Approximate values from a learned model.

[ML-HSE06] Ba6MgF14 [R-3]: birefringence = 0.005
[ML-r2SCAN] InGa11O17 [#194]: birefringence = 0.027
[ML-r²SCAN, of the electrons alone, at long wavelengths] Cu2HgSiS4 [#31]: birefringence = 0.130
[ML-HSE06] KCdSnBr5 [#15]: birefringence = 0.087
[ML-HSE06] LiRe2SiAg3O11 [#82]: birefringence = 0.024
[ML-HSE06] Sn4W2S9 [C2/c]: birefringence = 0.499
[ML-r²SCAN+rVV10 and HSE06] Ag2MnP2O6 [#15]: birefringence = 0.039
[ML-HSE06] Sr2BiAsO6 [Fm-3m]: birefringence = 0.005
[ML-HSE06] NaTlO [#59]: birefringence = 0.474
[ML-HSE06] RbReIO6 [P6322]: birefringence = 0.475
[ML-PBE0, of the electrons alone, at long wavelengths] GaAsO3 [#62]: birefringence = 0.082
[ML-HSE06] RbNiBr3 [Pnma]: birefringence = 0.085
[ML-HSE06] cesium magnesium fluoride (CsMgF3) [#194]: birefringence = 0.007
[ML-HSE06] TlInMo2O8 [#62]: birefringence = 0.040
[ML-HSE06] brucite-type zinc hydroxide: birefringence = 0.031
[ML-r2SCAN] Tl4Zn3F10 [C2]: birefringence = 0.029